Predictions of a model fitted to DFT for possibly hypothetical materials (not simulated directly):

CaYNi2Sn2F13 in Cmcm | ML-HSE06 | estimated band gap 4.81 eV
Co$_{3}$Sc$_{2}$SrO$_{9}$ in C2/c, #15 | ML-HSE06 | estimated band gap 1.94 eV
V3Re3I in P3m1 | ML-HSE06 | estimated band gap 0.00 eV
Na3Be2ZnP3 in Cmcm | ML-GW (G₀W₀@r2SCAN) | estimated band gap 2.45 eV
LaO2 in C2/c | ML-DD-r2SCANH with spin-orbit coupling | estimated band gap 6.46 eV
Al$_{2}$HgSiO$_{6}$ in P2$_{1}$/c, #14 | ML-HSE06 | estimated band gap 3.76 eV
Mg6Tm2O9 in I4/m | ML-HSE06 (remark: 4f levels left out) | estimated band gap 5.77 eV
BaTe2O7 in P212121 | ML-HSE06 | estimated band gap 3.40 eV
Sr$_{2}$SiSe$_{4}$ in P2$_{1}$/m, #11 | ML-GW (G₀W₀@HSE06) | estimated band gap 4.06 eV
HfCu$_{2}$Tl$_{3}$S$_{6}$ in C2/m, #12 | ML-HSE06 | estimated band gap 0.00 eV
AgLa$_{2}$SbS$_{3}$ in C2, #5 | ML-DD-r2SCANH with spin-orbit coupling | estimated band gap 0.98 eV
FrUTe2 in P63/mmc | ML-HSE06 | estimated band gap 1.00 eV
DyRbTe$_{2}$ in R-3m, #166 | ML-HSE06 (remark: 4f levels left out) | estimated band gap 1.96 eV
ThSeS in P4/nmm, #129 | ML-HSE06 | estimated band gap 0.97 eV
InAuSr$_{2}$O$_{4}$ in R3m, #160 | ML-HSE06 | estimated band gap 2.62 eV
Pb$_{2}$SnSrS$_{6}$ in P-42m, #111 | ML-HSE06 | estimated band gap 1.17 eV
Sc$_{3}$O$_{5}$H in Cc, #9 | ML-DD-r2SCANH | estimated band gap 7.10 eV
GaSiAs in Pmn2$_{1}$, #31 | ML-HSE06 | estimated band gap 1.41 eV
Y$_{3}$Li$_{12}$As$_{7}$ in P1, #1 | ML-HSE06 | estimated band gap 1.15 eV
RuTlCs$_{2}$F$_{6}$ in I4/mmm, #139 | ML-HSE06 | estimated band gap 2.67 eV
ScTaO4 in C2/m | ML-HSE06 | estimated band gap 5.61 eV
Al$_{24}$Ga$_{7}$YN$_{32}$ in Cm, #8 | ML-HSE06 | estimated band gap 4.86 eV
Sr3InN3 in P63/m | ML-GW (G₀W₀@r2SCAN) | estimated band gap 1.28 eV
ZrGeSeS$_{3}$ in Cmc2$_{1}$, #36 | ML-DD-r2SCANH with spin-orbit coupling | estimated band gap 1.59 eV